Predictions of a model fitted to DFT for possibly hypothetical materials:

According to an ML model of a dielectric-dependent hybrid with spin–orbit coupling, the LaLuO3/PbSnO3 interface on a (001) SrZrO3 substrate (remark: this method failed a lab check) has a hole barrier from the first layer into the second of -0.15 eV.
According to ML-r2SCAN and r2SCAN+rVV10, ClNa [Fm-3m, #225] has an electronic permittivity of 2.40.
According to ML-r2SCAN with HSE06's shift, 41Ta2O5·29.9Al2O3·15.4TiO2·13.7ZrO2 glass (remark: a learned potential made the glass; this method failed a lab check) has an estimated Tauc gap of 4.56 eV.
According to ML-r2SCAN+rVV10, the interface between Nb (110) and bismite-type Bi2O3 (−101) (remark: this method failed a lab check) has a work of separation of 3.09 J/m².
At the ML-r2SCAN+U, with HSE06's ε∞ level, As5Cs3O9 [P31m, #157] shows a static dielectric constant of 6.7.
At the ML-r2SCAN level, Lu3Bi2Se [P-3m1] shows an estimated band gap of 0.00 eV.
At the ML-HSE06 level, Ba2LaRb5S6(010) [C2/m, #12] (from the bulk band edges) shows an ionization energy of 4.28 eV.
At the ML-r2SCAN with HSE06's shift level, 58.3B2O3·15.7La2O3·26.1SiO2 glass (remark: a learned potential made the glass; this method failed a lab check) shows an estimated Tauc gap of 6.74 eV.
At the ML-HSE06 with spin–orbit coupling level, the AlAsP (P fraction 0.625)/In0.4375Al0.5625As0.4375P0.5625 interface on a (001) InAs substrate (remark: this method failed a lab check) shows a hole barrier from the first layer into the second of -0.03 eV.
At the ML-r2SCAN level, Si0.65Al0.22Sr0.13O1.533N0.152 glass (remark: a learned potential made the glass) shows a formation energy of -2.84 eV/atom.
According to ML-RPBE, the (010) surface of SrGa2O4 [P21] has an adsorption energy of N by RPBE of 2.27 eV.
According to ML-r2SCAN, La3Sb2Sn7 [Cmmm, #65] has a plasma frequency of 3.99 eV.